Estimated by a model fitted to DFT

We ran ML-predicted r2SCAN+rVV10 on Ba2PbO4(001) [I4/mmm] on top of K2PdCl4(001) [P4/mmm] and found that its ideal work of separation is 0.4 J m-2. We ran ML-predicted r2SCAN+rVV10 on Sc3InN(110) [Pm-3m] on top of GaP(110) [F-43m] (remark: this method failed a lab check: work of separation) and found that its ideal work of separation is 1.9 J m-2. We ran ML-predicted r2SCAN+rVV10 on Li(110) in contact with C54-type TiSi2(111) (remark: this method has passed no lab check, and failed one on pairs that react) and found that its ideal work of separation is 1.8 J m-2. We ran ML-predicted r2SCAN+rVV10 on TiSi2(021) [Cmcm] on top of NiS(02-21) [R3m] and found that its ideal work of separation is 2 J m-2. We ran ML-predicted r2SCAN+rVV10 on P63/mmc Hf(10-11) on P21/c Ca3WO6(010) (remark: this method failed a lab check: work of separation) and found that its ideal work of separation is 2.8 J m-2. We ran ML-predicted r2SCAN+rVV10 on V2AlC(0001) [P6_3/mmc] on top of MgF2(100) [P4_2/mnm] (remark: this method failed a lab check: work of separation) and found that its ideal work of separation is 0.8 J m-2. We ran ML-predicted r2SCAN+rVV10 on CoSi(100) [P2_13] on top of Ga3PO7(11-20) [R3m] (remark: this method failed a lab check: work of separation) and found that its ideal work of separation is 2.3 J m-2. When PtIn2(111) [Fm-3m] on top of PrMg(110) [Pm-3m] is calculated with ML-predicted r2SCAN+rVV10, the ideal work of separation is 2 J m-2. When Ni(111) on GaN(10−10) (wurtzite structure) is calculated with ML-predicted r2SCAN+rVV10 (remark: this method failed its lab check), the ideal work of separation is 2.6 J m-2. When Mg(0001) in contact with β-silicon nitride-type Si3N4(10−10) is calculated with ML-predicted r2SCAN+rVV10 (remark: this method failed its lab check), the ideal work of separation is 1.1 J m-2. We ran ML-predicted r2SCAN+rVV10 on YB2(10-11) [P6/mmm] on top of LaMg3(111) [Fm-3m] and found that its ideal work of separation is 2.2 J m-2. We ran ML-predicted r2SCAN+rVV10 on TiW(110) [Fd-3m] [bcc (110)] on top of Ti8C5(01-12) [R-3m] and found that its ideal work of separation is 3.9 J m-2. When VN(100) [Fm-3m] on top of Ta5B6(010) [Cmmm] is calculated with ML-predicted r2SCAN+rVV10, the ideal work of separation is 2.5 J m-2. We ran ML-predicted r2SCAN+rVV10 on P-3m1 Ag2BaS2(0001) on R-3m SrCN2(01-12) and found that its ideal work of separation is 0.7 J m-2. When TiGa3(001) [I4/mmm] on top of Pt(110) [Fm-3m] is calculated with ML-predicted r2SCAN+rVV10, the ideal work of separation is 5 J m-2. When HgIn(01-12) [R-3m] on top of FePt(101) [P4/mmm] is calculated with ML-predicted r2SCAN+rVV10, the ideal work of separation is 2.2 J m-2. We ran ML-predicted r2SCAN+rVV10 on CuAlO2(10-10) [P6_3/mmc] on top of SrHfO3(010) [Pnma] and found that its ideal work of separation is 1.1 J m-2. We ran ML-predicted r2SCAN+rVV10 on Na(110) [Im-3m] on top of TaB(001) [Cmcm] and found that its ideal work of separation is 1.3 J m-2. We ran ML-predicted r2SCAN+rVV10 on R-3m HgIn(01-12) on Fm-3m TiC(100) and found that its ideal work of separation is 1.4 J m-2. When NbP(103) [I4_1md] on top of CuAl2(211) [I4/mcm] is calculated with ML-predicted r2SCAN+rVV10, the ideal work of separation is 2.3 J m-2. We ran ML-predicted r2SCAN+rVV10 on YN(100) [Fm-3m] on top of GeO2(10-11) [P3_121] and found that its ideal work of separation is 1.8 J m-2. When TiB(101) [Pnma] on top of TaMoN(001) [P4/nmm] is calculated with ML-predicted r2SCAN+rVV10, the ideal work of separation is 3 J m-2. We ran ML-predicted r2SCAN+rVV10 on Cu3Au(111) [Pm-3m] on top of ScB2(0001) [P6/mmm] and found that its ideal work of separation is 3.9 J m-2. When Pt2B(0001) [P6_3/mmc] on top of TmTl(111) [Pm-3m] is calculated with ML-predicted r2SCAN+rVV10, the ideal work of separation is 3.5 J m-2. When R-3c CaCO3(10-11) on C2/m MnPS3(001) is calculated with ML-predicted r2SCAN+rVV10, the ideal work of separation is 0.2 J m-2. When Ta2C(0001) [P-3m1] on top of TaRu(110) [P4/mmm] is calculated with ML-predicted r2SCAN+rVV10, the ideal work of separation is 5.6 J m-2. We ran ML-predicted r2SCAN+rVV10 on NiSb(0001) [P6_3/mmc] on top of HfB12(111) [Fm-3m] and found that its ideal work of separation is 3.9 J m-2. We ran ML-predicted r2SCAN+rVV10 on Hf(0001) in contact with Nb-ended NbB2(0001) (remark: this method has passed no lab check, and failed one on pairs that react) and found that its ideal work of separation is 4.7 J m-2. We ran ML-predicted r2SCAN+rVV10 on Cu3Au(111) [Pm-3m] on top of NbPd3(101) [I4/mmm] and found that its ideal work of separation is 3.6 J m-2. When C2/m Ni3Sn4(100) on Cmcm TaB(010) is calculated with ML-predicted r2SCAN+rVV10, the ideal work of separation is 4.5 J m-2. When MgGeP2(110) [I-42d] on top of SiGe(110) [F-43m] is calculated with ML-predicted r2SCAN+rVV10, the ideal work of separation is 2.3 J m-2. We ran ML-predicted r2SCAN+rVV10 on RuB2(110) [Pmmn] on top of Pb2ZrTiO6(100) [I4mm] [perovskite (110)] (remark: this method failed a lab check: work of separation) and found that its ideal work of separation is 2.1 J m-2.